Estimates for ideal, clean interfaces

| Formula | Theory | Remark | Work of separation per unit area [J/m^2] |
|---|---|---|---|
| cubic ZnS(100) covered by tetragonal BaWO4(001) | ML-estimated r2SCAN+rVV10 | - | 0.79 |
| rutile CoF2(101) covered by rhombohedral CaCN2(01-12) | ML-estimated r2SCAN+rVV10 | - | 0.8 |
| cubic Fe(111) covered by pyrochlore Bi2Ru2O7(111) | ML-estimated r2SCAN+rVV10 | - | 2.75 |
| rhombohedral Al2O3(0001) covered by C40 NbGe2(0001) | ML-estimated r2SCAN+rVV10 | this method failed a lab check: work of separation | 1.44 |
| α-Mg3Sb2(10-11) covered by stannite Cu2CdSnTe4(001) | ML-estimated r2SCAN+rVV10 | - | 0.58 |
| cubic ZnFe2O4(100) covered by cubic TiRu(100) | ML-estimated r2SCAN+rVV10 | this method failed a lab check: work of separation | 4.38 |
| hexagonal Pd2Si(11-21) covered by B2 TiTc(110) | ML-estimated r2SCAN+rVV10 | - | 4.1 |
| rhombohedral InSe(0001) covered by orthorhombic Ba3P4(010) | ML-estimated r2SCAN+rVV10 | - | 0.39 |
| cubic MgPd(100) covered by orthorhombic V2C(111) | ML-estimated r2SCAN+rVV10 | - | 3.63 |
| Pnnm CrB4(001) on Fd-3m Si(110) | ML-estimated r2SCAN+rVV10 | this method failed a lab check: work of separation | 3.19 |
| tetragonal CoPt(100) covered by CsCl-type NdHg(110) | ML-estimated r2SCAN+rVV10 | - | 3.6 |
| I41/amd Sn(101) on Fm-3m Au(110) | ML-estimated r2SCAN+rVV10 | - | 1.94 |
| orthorhombic NbB(111) covered by tetragonal Pd4S(110) | ML-estimated r2SCAN+rVV10 | - | 4.72 |
| rock-salt InTe(111) covered by orthorhombic TaNi3(001) | ML-estimated r2SCAN+rVV10 | - | 2.28 |
| α-Pt2Si(112) covered by orthorhombic NiSi(001) | ML-estimated r2SCAN+rVV10 | - | 2.88 |
| tetragonal NbTe4(111) covered by fcc Pd(111) | ML-estimated r2SCAN+rVV10 | - | 2.14 |